Approximate values from a learned model for materials that may not exist (not first-principles results)

ML-r2SCAN+rVV10 run on Ca2ZrCdC [P4/mmm] finished: plasma frequency = 3.14 eV